Output of a DFT surrogate (not first-principles results).

ML-r²SCAN run on Pd2LiO3 (#166), evaluated at temperature T = 300 K finished: heat capacity weighted anharmonic linewidth percent of frequency = 1.7